Estimates for ideal, clean interfaces

hexagonal Co(10-10) on top of Ti6Ge5(011) was studied in surrogate r²SCAN+rVV10, where its W_sep equals 3.94 J/m2. TaRu(111) on top of TiW(110) [bcc (110)] was studied in surrogate r²SCAN+rVV10, where its W_sep equals 4.9 J/m2. Within surrogate r²SCAN+rVV10, hexagonal NbN(10-12) on top of SnO(001) (remark: this method failed a lab check: work of separation) is found to have a W_sep of 1.47 J/m2. Within surrogate r²SCAN+rVV10, Pm-3m RuAl(110) on F-43m CdS(100) (remark: this method failed a lab check: work of separation) is found to have a W_sep of 2.17 J/m2. Within surrogate r²SCAN+rVV10, MnTiO3(10-14) on top of HfS3(001) is found to have a W_sep of 0.38 J/m2. ThNi2(10-11) on top of GeF2(100) was studied in surrogate r²SCAN+rVV10 (remark: this method failed a lab check: work of separation), where its W_sep equals 2.85 J/m2. MgRh2O4(110) on top of BaF2(110) was studied in surrogate r²SCAN+rVV10, where its W_sep equals 1.37 J/m2. Within surrogate r²SCAN+rVV10, ZrS(001) on top of ZrAl3(001) is found to have a W_sep of 1.02 J/m2. Within surrogate r²SCAN+rVV10, IrGe(011) on top of Gd3GaO6(110) (remark: this method failed a lab check: work of separation) is found to have a W_sep of 1.37 J/m2. Within surrogate r²SCAN+rVV10, R-3m Sb(0001) on R-3c LaAlO3(01-12) (remark: this method failed a lab check: work of separation) is found to have a W_sep of 0.65 J/m2. P21/c Co2Al9(101) on Fd-3m NdMg2(111) was studied in surrogate r²SCAN+rVV10, where its W_sep equals 2.74 J/m2. Within surrogate r²SCAN+rVV10, Nb6C5(021) on top of Zr(10-10) is found to have a W_sep of 4.46 J/m2. PtTe2(0001) on top of tetragonal HfO2(101) was studied in surrogate r²SCAN+rVV10 (remark: this method failed a lab check: work of separation), where its W_sep equals 0.41 J/m2. Within surrogate r²SCAN+rVV10, TiW(100) [bcc (100)] on top of LiPd(0001) is found to have a W_sep of 3.93 J/m2. Within surrogate r²SCAN+rVV10, TiSe(10-10) on top of BaMgF4(010) (remark: this method failed a lab check: work of separation) is found to have a W_sep of 0.26 J/m2. Fm-3m Pt(111) on Pm-3m CoAl(110) was studied in surrogate r²SCAN+rVV10, where its W_sep equals 4.54 J/m2.